formula; space group; system; functional; remark; result
amorphous Al89La6Hf5 oxynitride with 8% N; -; -; ML-r²SCAN; a learned potential made the glass; static dielectric constant 10
Cu₂PbTi₃O₈; I4₁md; -; ML-r²SCAN+U; -; valence-band hole effective mass 4 mₑ
monolayer GaTe on TaC(100); -; -; ML-r²SCAN+rVV10; -; unrelaxed separation energy per unit area 0.6 J/m2
Sr2Th3Rh2SeO14; C2/c; -; ML-r²SCAN; -; B0 144 GPa
Pb₃Ca₂S₆; P3₁12; -; ML-r²SCAN+rVV10; without LO-TO splitting; maximum zone-center phonon frequency (no LO-TO splitting) 306 cm-1
SnGeTeSe; P2/m; calculated at 300 K; ML-r²SCAN+rVV10; -; lattice contribution to thermal conductivity in the isotopically pure limit 1.7 W m-1 K-1
MnGeS₃; Cmc2₁; -; ML-PBEsol+U; -; static dielectric constant κ 17
TiFeB; Pmma; (001) surface; ML-r²SCAN+rVV10; -; work function φ 4.2 eV
CaTiO₃/Sr₀.₅Pb₀.₅Hf₀.₅Ti₀.₅O₃ heterojunction on NdGaO₃(001); -; -; an ML model of a dielectric-dependent hybrid + spin-orbit coupling; this method failed a lab check; Ev(CaTiO₃) - Ev(Sr₀.₅Pb₀.₅Hf₀.₅Ti₀.₅O₃) -1.1 eV
EuDyCuS₃; Pnma; S interstitial; ML-r²SCAN+rVV10 with HSE06 band edges; "further charges may be stable; 4f levels left out"; transition level ε(+1/0) measured from the VBM 0.4 eV
BaSc₂Te₄; Cmcm; (130) surface; an ML model of the study of adsorption in HSE06 (starting from r²SCAN's structures); -; energy of adsorption of CO from the Heyd–Scuseria–Ernzerhof (HSE06) functional -0.6 eV
Si₀.₅₇C₀.₄₃ glass (2.510 g/cm3); -; -; ML-r²SCAN+rVV10; a learned potential made the glass; elastic modulus (E) 206 GPa
GaAs₁₋ₓSbₓ (x = 0.625)/GaSb heterojunction on GaSb(001); -; -; ML-HSE06 + spin-orbit coupling; this method failed a lab check; Ec(GaSb) - Ec(GaAs₀.₃₇₅Sb₀.₆₂₅) 0.4 eV
La₂Lu₂RuRh₅Br₉; I4/mmm; -; ML-r²SCAN; -; B0 26 GPa
Cu₂CdSiTe₄(103) on a Ru(0001) substrate; -; -; ML-r²SCAN+rVV10; this method failed a lab check; ideal work of separation 2.4 J/m2
RbAc₂RuO₆; P2₁/c; neutral missing O atom, O-rich; ML-r²SCAN; -; formation energy 3.9 eV
GeInGaF₆; P3m1; -; ML-r²SCAN; -; conduction-band effective mass 0.9 mₑ
Ca₄₂Cu₃₀Zr₂₈ glass; -; -; ML-r²SCAN; a learned potential made the glass; mass per unit volume 3.7 g/cm³
amorphous Sb7Si7Te66S20; -; -; ML-r²SCAN+rVV10; a learned potential made the glass; energy of formation ΔEf 0.0 eV atom⁻¹
amorphous Si0.59Mg0.41O0.636N0.636; -; -; ML-r²SCAN+rVV10; a learned potential made the glass; mass per unit volume 2.9 g/cm³
ZnₓCd₁₋ₓSe (x = 0.375)/MgS₁₋ₓTeₓ (x = 0.0625) heterojunction on Zn₀.₆₂₅Cd₀.₃₇₅Se(001); -; -; ML-HSE06 + spin-orbit coupling; this method failed a lab check; Ev(Zn₀.₃₇₅Cd₀.₆₂₅Se) - Ev(MgS₀.₉₃₇₅Te₀.₀₆₂₅) 0.8 eV
CaNi4O8; Cmme; -; ML-HSE06; -; predicted energy band gap 1.9 eV
FeSe₂(001) on an InGaAs₂(100) [zincblende (110)] substrate; -; -; ML-r²SCAN+rVV10 with HSE06 band edges; -; Ev(FeSe₂) - Ev(InGaAs₂) -0.3 eV
Si₀.₆₉Ta₀.₃₁O₁.₁₂N₀.₆₉ glass; -; -; ML-r²SCAN+rVV10; a learned potential made the glass; elastic modulus (E) 122 GPa